Approximate values: calculated results with some random noise added.

According to approximate r2SCAN, the E(solute at interface) − E(solute in bulk GaAs) for N_As at the In0.25Ga0.75As/GaAs(001) interface (at a coverage of 0.78 × 10¹⁴ atoms cm⁻²) equals -0.22 eV.
According to approximate HSE06, the ΔE_seg (bulk Si → interface) for P in place of Ge or Si at the interface of Ge on Si(110) (1.59×10¹⁴ per cm²) equals 0.02 eV.
The E(solute at interface) − E(solute in bulk Si0.5Ge0.5) obtained with approximate r2SCAN for Se in place of Ge or Si at the interface of Si0.5Ge0.5 on Ge(001) (1.55×10¹⁴ per cm²) (remark: the alloy is an ordered stand-in) is about -0.02 eV.
The ΔE_seg (bulk Ge → interface) for Sb in place of Ge at the interface of GaAs on Ge(110) (1.46×10¹⁴ per cm²), according to approximate r2SCAN, is -0.05 eV.
In the approximate HSE06 description of Ge on (110) Si with Se substitution for either Ge or Si at the interface (at a coverage of 1.59 × 10¹⁴ atoms cm⁻²), the ΔE_seg (bulk Ge → interface) is -0.02 eV.
In approximate r2SCAN, the E(solute at interface) − E(solute in bulk Si0.5Ge0.5) associated with Si0.5Ge0.5 on (001) Si with In substitution for either Ge or Si at the interface (at a coverage of 1.69 × 10¹⁴ atoms cm⁻²) (remark: the alloy is an ordered stand-in) is about 0.09 eV.
Question: For Br as an interstitial at the interface of Ge on Si(111) (1.95×10¹⁴ per cm²) (remark: another sort of site lies lower), what is the ΔE_seg (bulk Ge → interface) in approximate HSE06? Answer: about -0.03 eV.
Note on B replacing Al or Ga at the interface of AlAs grown on GaAs(001) (at a coverage of 1.56 × 10¹⁴ atoms cm⁻²): E(solute at interface) − E(solute in bulk GaAs) with approximate HSE06 is about -0.05 eV.
For Si0.5Ge0.5 on (001) Si with Ga substitution for either Ge or Si at the interface (at a coverage of 1.69 × 10¹⁴ atoms cm⁻²) (remark: the alloy is an ordered stand-in), the E(solute at interface) − E(solute in bulk Si0.5Ge0.5) at the approximate HSE06 level of theory is about 0.08 eV.
In approximate r2SCAN, the ΔE_seg (bulk Ge → interface) associated with Ge on (110) Si with Se substitution for either Ge or Si at the interface (at a coverage of 1.59 × 10¹⁴ atoms cm⁻²) is about 0.1 eV.
The predicted E(solute at interface) − E(solute in bulk GaP) for interstitial O at the GaP/Si(001) interface (at a coverage of 0.84 × 10¹⁴ atoms cm⁻²), using approximate r2SCAN, is about -1.57 eV.
Estimated ΔE_seg (bulk Si → interface) for Pb substituting for Si at the interface between GaP and the Si(001) substrate (at a coverage of 0.84 × 10¹⁴ atoms cm⁻²) (approximate r2SCAN): -0.10 eV.
For the E(solute at interface) − E(solute in bulk In0.5Ga0.5As) for Sn replacing Ga or In at the interface of In0.5Ga0.5As grown on InP(001) (at a coverage of 1.43 × 10¹⁴ atoms cm⁻²), the approximate r2SCAN value is about 0.06 eV.
